Estimated by a model fitted to DFT

{"compound": "hexagonal ZnO(10-10)/rhombohedral NaRhO2(0001) junction", "method": "surrogate r2SCAN+rVV10", "separation work [J/m²]": 1.28}
{"compound": "cubic ZrN(100)/tetragonal Mn2Au(103) junction", "method": "surrogate r2SCAN+rVV10", "separation work [J/m²]": 1.99}
{"compound": "tetragonal Ba2Nb5O9(001)/orthorhombic FeAl3Si2(001) junction", "method": "surrogate r2SCAN+rVV10", "separation work [J/m²]": 2.01}
{"compound": "cubic TiN(100)/β′-NbRu(110) junction", "method": "surrogate r2SCAN+rVV10", "separation work [J/m²]": 3.11}
{"compound": "Fm-3m CoSi2(111) on Fd-3m Si(100)", "method": "surrogate r2SCAN+rVV10", "remark": "this method failed a lab check: work of separation", "separation work [J/m²]": 2.3}
{"compound": "TaN(11-20) (P-6m2)/chalcopyrite AgGaTe2(101) junction", "method": "surrogate r2SCAN+rVV10", "remark": "this method failed a lab check: work of separation", "separation work [J/m²]": 1.74}
{"compound": "film of Tl(0001) on corundum-structured Al2O3(01−12)", "method": "surrogate r2SCAN+rVV10", "remark": "this method failed a lab check: a work of adhesion's change between two substrates", "ideal work of separation (W_sep) [J/m²]": 0.5}
{"compound": "Pb(001) on MoSi2(101) (molybdenum disilicide structure)", "method": "surrogate r2SCAN+rVV10", "remark": "this method has passed no lab check, and failed one on pairs that react", "ideal work of separation (W_sep) [J/m²]": 1.43}
{"compound": "cubic ScAl3(100)/cubic La(100) junction", "method": "surrogate r2SCAN+rVV10", "separation work [J/m²]": 2.38}
{"compound": "TiSi2(010) (Cmcm)/orthorhombic Ta3I7(001) junction", "method": "surrogate r2SCAN+rVV10", "remark": "this method failed a lab check: work of separation", "separation work [J/m²]": 0.77}
{"compound": "Pm-3m ScPd3(110) on Fm-3m KBr(110)", "method": "surrogate r2SCAN+rVV10", "remark": "this method failed a lab check: work of separation", "separation work [J/m²]": 0.68}
{"compound": "C49 ZrSi2(001)/rhombohedral GeTe(11-20) junction", "method": "surrogate r2SCAN+rVV10", "remark": "this method failed a lab check: work of separation", "separation work [J/m²]": 1.2}
{"compound": "P-6m2 NbN(10-11) on I4/mmm Ba2ZrO4(001)", "method": "surrogate r2SCAN+rVV10", "remark": "this method failed a lab check: work of separation", "separation work [J/m²]": 1.1}
{"compound": "P63/mmc Nb2AlC(0001) on Pm-3m AuZn(110)", "method": "surrogate r2SCAN+rVV10", "separation work [J/m²]": 3.97}
{"compound": "Cmc21 Bi2GeO5(110) on I4/mcm TlInSe2(110)", "method": "surrogate r2SCAN+rVV10", "separation work [J/m²]": 0.72}
{"compound": "hexagonal AuSn(0001)/MoSi2-type TaNi2(112) junction", "method": "surrogate r2SCAN+rVV10", "separation work [J/m²]": 3.2}
{"compound": "hexagonal ScB2(11-20)/orthorhombic BaI2(001) junction", "method": "surrogate r2SCAN+rVV10", "remark": "this method failed a lab check: work of separation", "separation work [J/m²]": 0.67}
{"compound": "hexagonal PdTe(10-10)/hexagonal Zr5Si3(10-10) junction", "method": "surrogate r2SCAN+rVV10", "separation work [J/m²]": 2.56}
{"compound": "tetragonal BiOBr(001)/orthorhombic Sb2Se3(100) junction", "method": "surrogate r2SCAN+rVV10", "separation work [J/m²]": 0.22}
{"compound": "hexagonal NbAu2(10-10)/D022 NbGa3(101) junction", "method": "surrogate r2SCAN+rVV10", "separation work [J/m²]": 4.2}
{"compound": "orthorhombic PdSi(011)/fcc Rh(100) junction", "method": "surrogate r2SCAN+rVV10", "separation work [J/m²]": 4.43}
{"compound": "hexagonal Mg(10-10)/hexagonal TaSi2(0001) junction", "method": "surrogate r2SCAN+rVV10", "separation work [J/m²]": 2.08}
{"compound": "film of Ga(010) on SrF2(110)", "method": "surrogate r2SCAN+rVV10", "remark": "this method failed a lab check: a work of adhesion's change between two substrates", "ideal work of separation (W_sep) [J/m²]": 0.42}
{"compound": "ZrSi2-type HfGe2(010)/trigonal Sb2Te(0001) junction", "method": "surrogate r2SCAN+rVV10", "separation work [J/m²]": 1.07}
{"compound": "orthorhombic ScGe2(010)/orthorhombic ZrGe2(010) junction", "method": "surrogate r2SCAN+rVV10", "separation work [J/m²]": 3.68}
{"compound": "trigonal BaMg2Sb2(0001)/cubic HfO2(111) junction", "method": "surrogate r2SCAN+rVV10", "separation work [J/m²]": 0.77}
{"compound": "hexagonal Nb3Se4(11-20)/tetragonal Nb21S8(100) junction", "method": "surrogate r2SCAN+rVV10", "separation work [J/m²]": 2.08}
{"compound": "tetragonal Hf2Si(001)/hexagonal WC(10-10) junction", "method": "surrogate r2SCAN+rVV10", "separation work [J/m²]": 5.47}
{"compound": "α-V2C(010)/MAX-phase Ti2AlN(0001) junction", "method": "surrogate r2SCAN+rVV10", "separation work [J/m²]": 4.82}
{"compound": "film of Pb(001) on BaWO4(001)", "method": "surrogate r2SCAN+rVV10", "remark": "this method failed a lab check: a work of adhesion's change between two substrates", "ideal work of separation (W_sep) [J/m²]": 0.31}
{"compound": "tetragonal BaSrTi2O6(110) [perovskite (100)]/tetragonal Cu2ZnSnSe4(001) junction", "method": "surrogate r2SCAN+rVV10", "separation work [J/m²]": 1.12}
{"compound": "film of CoAl(110) on NbC(001)", "method": "surrogate r2SCAN+rVV10", "remark": "this method has passed no lab check, and failed one on pairs that react", "ideal work of separation (W_sep) [J/m²]": 2.67}